{"formula": "CuHg2AlTe4(101) slab", "sg": "I-42m, no. 121", "case": "from the bulk band edges", "xc": "ML-DFT (r2SCAN)", "ionization energy [eV]": 4.99}
{"formula": "Ba2CaTeO6", "sg": "C2/m", "case": "(001) surface, from the bulk band edges", "xc": "ML-DFT (r2SCAN)", "ionization energy [eV]": 3.49}
{"formula": "Na2Se2(10-11) slab", "sg": "P63/mmc, no. 194", "case": "from the bulk band edges", "xc": "ML-DFT (r2SCAN)", "ionization energy [eV]": 3.83}
{"formula": "Ge2OS(110) slab", "sg": "Pmc21, no. 26", "case": "from the bulk band edges", "xc": "ML-hybrid DFT (HSE06)", "ionization energy [eV]": 5.51}
{"formula": "LiScS2(10-10) slab", "sg": "P-3m1, no. 164", "case": "from the bulk band edges", "xc": "ML-DFT (r2SCAN)", "ionization energy [eV]": 6.20}
{"formula": "SrWSbO6(2-1-12) slab", "sg": "P312, no. 149", "case": "from the bulk band edges", "xc": "ML-r2SCAN+U", "ionization energy [eV]": 5.09}
{"formula": "Be2HfF8(101) slab", "sg": "I41/acd, no. 142", "case": "from the bulk band edges", "xc": "ML-hybrid DFT (HSE06)", "ionization energy [eV]": 11.86}
{"formula": "Y2Se2S(10-1) slab", "sg": "C2/m, no. 12", "case": "from the bulk band edges", "xc": "ML-DFT (r2SCAN)", "ionization energy [eV]": 5.60}